# Values estimated by a neural network (not first-principles results)

When TiNiIrGe (I-4m2) is calculated with ML-r2SCAN meta-GGA, the transverse acoustic velocity is 2.43 km s⁻¹. We ran ML-r2SCAN meta-GGA on the titanium nickel carbide Ti<sub>3</sub>NiC (Cmcm, No. 63) and found that its elastic modulus c<sub>12</sub> is 116 GPa. We ran ML-r2SCAN meta-GGA on the chromium molybdenum germanide CrMoGe (Pnma, No. 62) and found that its elastic modulus c<sub>66</sub> is 116.3 GPa. We ran ML-r2SCAN meta-GGA on the lanthanum silver magnesium telluride LaAgMgTe<sub>3</sub> (P2<sub>1</sub>/m, No. 11) and found that its electronic band gap at the r2SCAN level without SOC is 0.85 eV.